{"formula": "Be2Si2As3P", "sg": "C2", "case": "Ni on Be's site", "xc": "ML-DD-RSH-CAM", "remark": "further charges may be stable", "transition level ε(0/-) measured from the VBM [eV]": 1.2}
{"formula": "TbKS2", "sg": "R-3m, no. 166", "case": "Mg_Tb", "xc": "ML-r²SCAN+rVV10 with HSE06 band edges", "remark": "further charges may be stable; 4f levels left out", "transition level ε(0/-) measured from the VBM [eV]": 0.6}
{"formula": "Ca3Al2Ge3O12", "sg": "Ia-3d", "case": "Al on Ge's site", "xc": "ML-HSE06", "remark": "further charges may be stable", "transition level ε(0/-) measured from the VBM [eV]": 1.0}
{"formula": "GaLaAs2", "sg": "I-42d, no. 122", "case": "Mg_Ga", "xc": "ML-r²SCAN+rVV10 with HSE06 band edges", "remark": "further charges may be stable", "transition level ε(0/-) measured from the VBM [eV]": 0.0}
{"formula": "BeMgSe2", "sg": "Pna2_1, no. 33", "case": "Be_Se", "xc": "ML-r²SCAN+rVV10 with HSE06 band edges", "remark": "further charges may be stable", "transition level ε(0/-) measured from the VBM [eV]": 2.9}
{"formula": "AuRbC2", "sg": "P4/mmm, no. 123", "case": "Rb_Au", "xc": "ML-r²SCAN with HSE06 band edges", "remark": "further charges may be stable", "transition level ε(0/-) measured from the VBM [eV]": 2.7}
{"formula": "AlInAg2Te4", "sg": "I-4, no. 82", "case": "Mg_In", "xc": "ML-HSE06", "remark": "further charges may be stable", "transition level ε(0/-) measured from the VBM [eV]": 0.0}
{"formula": "ordered Ga0.75Al0.25Sb", "sg": "P-43m, no. 215", "case": "C_Sb", "xc": "ML-r²SCAN+rVV10 with HSE06 band edges", "remark": "further charges may be stable", "transition level ε(0/-) measured from the VBM [eV]": 0.0}